Estimates, from a fitted model

Moreover, Na8SiSb4 (Fd-3m) has an ML-estimated a lattice parameter of 8.3 angstroms.